Approximate values from a learned model (not simulated directly)

Calculations on Sr<sub>4</sub>Bi<sub>3</sub>Br (Pm-3m) with ML-r2SCAN+rVV10 yield a formation energy from the elements of -1.21 eV per atom.